Hf<sub>3</sub>V<sub>2</sub>Fe<sub>7</sub>Cl<sub>21</sub>F<sub>12</sub> (P2<sub>1</sub>/c, no. 14) / ML-r²SCAN+U+rVV10 / estimated bandgap energy 1.68 eV
rhombohedral LaCuO<sub>2</sub>(11-20) with a C49 ZrSi<sub>2</sub>(021) overlayer / ML-r²SCAN+rVV10 (remark: this method failed a lab check) / work of separation 1.28 J m-2
trirutile MgSb<sub>2</sub>O<sub>6</sub>(101) covered by bcc W(100) / ML-r²SCAN+rVV10 with HSE06 band edges (remark: this method failed a lab check) / Schottky barrier to the conduction band -0.14 eV
amorphous Sb18Ga9Se47Te26 / ML-r²SCAN+rVV10 (remark: a learned potential made the glass) / modulus of elasticity in tension 21.1 GPa
YInO<sub>3</sub>–Ba<sub>0.5</sub>Ca<sub>0.5</sub>Hf<sub>0.75</sub>Ti<sub>0.25</sub>O<sub>3</sub> heterointerface on a (001) PbSnO<sub>3</sub> substrate / an ML model of a dielectric-dependent hybrid + SOC (remark: this method failed a lab check) / valence band offset ΔE<sub>v</sub> (positive if lower in Ba<sub>0.5</sub>Ca<sub>0.5</sub>Hf<sub>0.75</sub>Ti<sub>0.25</sub>O<sub>3</sub>) 0.43 eV
Ti<sub>4</sub>Bi<sub>7</sub>Se<sub>17</sub> (P3, no. 143) / ML-r²SCAN+D4 / estimated bandgap energy 0.03 eV
ZnAlGeN<sub>3</sub> (P312, no. 149) / ML-DFT (r2SCAN) / bulk modulus K 191 GPa
Ca8B5N10I (Imma), Be on B's site / ML-r²SCAN with HSE06 band edges (remark: further charges may be stable) / trap level E<sub>t</sub> − E<sub>v</sub> (-1/0) 0.89 eV
In<sub>4</sub>PdAu<sub>3</sub> (Pmm2, no. 25) / ML-DFT (r2SCAN) / E<sub>form</sub> -0.33 eV atom⁻¹
C<sub>49</sub>-TiSi<sub>2</sub>/InAlP<sub>2</sub>(001) contact / ML-r²SCAN with HSE06 band edges (remark: this method failed a lab check) / Schottky barrier to the conduction band 1.06 eV
Ba0.5Sr0.5Hf0.5Sn0.5O3/YLuO3 on K0.5Ag0.5Nb0.75Sb0.25O3(001) / an ML model of a dielectric-dependent hybrid + SOC (remark: this method failed a lab check) / valence band offset ΔE<sub>v</sub> (positive if lower in YLuO<sub>3</sub>) -1.06 eV
dibarium stannate (P4<sub>2</sub>/mbc, no. 135) / ML-DFT (r2SCAN) / bulk modulus K 105 GPa
body-centered cubic columbium, dilute Al solute / ML-DFT (r2SCAN) / ΔH<sub>sol</sub> (elemental solute reference) -0.75 eV
LiIn3P2S2 (P-4m2), (001) surface / ML-r²SCAN+rVV10 / ionization potential (IP) 5.03 eV
Zn0.6875Cd0.3125Se/In0.125Al0.1875Ga0.6875As on In0.75Ga0.25P(110) / ML-HSE06 + SOC (remark: this method failed a lab check) / conduction band offset ΔE<sub>c</sub> (positive if lower in Zn<sub>0.6875</sub>Cd<sub>0.3125</sub>Se) 0.09 eV
VBRu<sub>21</sub>Se<sub>7</sub> (P4/mmm, no. 123), Ru diffusing interstitially, path: the easiest / ML-r²SCAN on a learned potential's paths / diffusion energy barrier 0.95 eV